Rough figures, taken from calculations and perturbed at random.

Method: approximate r2SCAN; property: lowest energy found at a separation of 4.91 Å relative to the nearest-neighbor pair (charge state -3); structure: the F–vacancy complex (F(O)–V(Zr)) in monoclinic zirconium(IV) oxide (P21/c, No. 14) (remark: F_O–v_Zr can rearrange into a lower defect); value: 1.0 eV.
Going by approximate r2SCAN, the lowest energy found at a separation of 4.41 Å relative to the nearest-neighbor pair (charge state -1) for Al on Ge's site next to Si on Ge's site in rutile GeO2 (P42/mnm) should be about 0.01 eV.
Note on the Be–Cl complex (Be(Ga)–Cl(O)) in monoclinic gallium sesquioxide: lowest energy found at a separation of 4.49 Å relative to the nearest-neighbor pair (charge state 0) with approximate r2SCAN is 1.22 eV.
Approximate r2SCAN | the La–N complex (La(Hf)–N(O)) in HfZrO4 (hafnium zirconate) (Pc, No. 7, chemically ordered alloy) | lowest energy found at a separation of 4.26 Å relative to the nearest-neighbor pair (charge state -2) | about -0.17 eV
Within the approximate r2SCAN approximation, the lowest energy found at a separation of 4.9 Å relative to the nearest-neighbor pair (charge state -1) for the Mg–N complex (Mg(In)–N(P)) in cubic indium monophosphide (F-43m, No. 216) takes the value about 0.4 eV.
Approximate r2SCAN predicts the lowest energy found at a separation of 3.65 Å relative to the nearest-neighbor pair (charge state +1) for the Al–Cl complex (Al(Ga)–Cl(O)) in β-gallium sesquioxide (C2/m, No. 12) to be 0.08 eV.
